W$_3$MoTe$_2$Se$_6$ (R3m, rhombohedral), temperature: 300 | ML-r²SCAN+rVV10 | mean κ$_{lat}$ at 300 K with no phonon–isotope scattering (r2SCAN phonon BTE): 32 W/m·K
Al$_4$Se$_3$S$_3$ (Cmce, orthorhombic), T/K = 300 | ML-r2SCAN meta-GGA | lattice thermal conductivity κ$_l$ in the absence of isotopic disorder: 5 W/m·K
potassium orthogermanate (P$\bar{1}$, triclinic), temperature: 300 | ML-r2SCAN meta-GGA | mean κ$_{lat}$ at 300 K with no phonon–isotope scattering (r2SCAN phonon BTE): 1.1 W/m·K
Sr2AlSbO5 (Pc), at 300 K | ML-r2SCAN meta-GGA | lattice thermal conductivity κ$_l$ in the absence of isotopic disorder: 1.8 W/m·K
MnTaO$_3$ (P$\bar{1}$, triclinic), T/K = 300 | ML-r²SCAN+U | lattice thermal conductivity κ$_l$ in the absence of isotopic disorder: 6 W/m·K
Cs$_4$Al$_{14}$Cu$_6$Se$_7$O$_{47}$ (P4$_2$/mnm, tetragonal) | ML-r2SCAN meta-GGA | mean κ$_{lat}$ at 300 K with no phonon–isotope scattering (r2SCAN phonon BTE): 4 W/m·K
Mg2FeOsO6 (P21/c), at 300 K | ML-r²SCAN+U | lattice thermal conductivity κ$_l$ in the absence of isotopic disorder: 5 W/m·K
Hg$_3$BeSe$_4$ (P$\bar{4}$3m, cubic) | ML-r2SCAN meta-GGA | mean κ$_{lat}$ at 300 K with no phonon–isotope scattering (r2SCAN phonon BTE): 0.6 W/m·K
HgCd$_3$Te$_4$ (Pmn2$_1$, orthorhombic), T/K = 300 | ML-r²SCAN+rVV10 | lattice thermal conductivity κ$_l$ in the absence of isotopic disorder: 1.1 W/m·K
SrLa$_2$PtO$_5$ (P4/mbm, tetragonal), T/K = 300 | ML-r2SCAN meta-GGA | lattice thermal conductivity κ$_l$ in the absence of isotopic disorder: 2.3 W/m·K
NaAlGeSi2As2 (R3m), temperature: 300 | ML-r²SCAN+rVV10 | mean κ$_{lat}$ at 300 K with no phonon–isotope scattering (r2SCAN phonon BTE): 9 W/m·K
Sc$_4$TeSe$_5$ (Fdd2, orthorhombic), T/K = 300 | ML-r²SCAN+rVV10 | lattice thermal conductivity κ$_l$ in the absence of isotopic disorder: 3 W/m·K
CoAs$_2$O$_6$ (C2/c, monoclinic), T/K = 300 | ML-r²SCAN+U | lattice thermal conductivity κ$_l$ in the absence of isotopic disorder: 2.6 W/m·K
BaCr$_2$RuO$_6$ (Cmcm, orthorhombic), T/K = 300 | ML-r²SCAN+U | lattice thermal conductivity κ$_l$ in the absence of isotopic disorder: 11 W/m·K
RbNa$_3$WO$_5$ (C2/m, monoclinic), temperature: 300 | ML-r2SCAN meta-GGA | mean κ$_{lat}$ at 300 K with no phonon–isotope scattering (r2SCAN phonon BTE): 1.8 W/m·K
Na$_2$AsTe$_3$ (P2$_1$/c, monoclinic) | ML-r²SCAN+rVV10 | mean κ$_{lat}$ at 300 K with no phonon–isotope scattering (r2SCAN phonon BTE): 0.4 W/m·K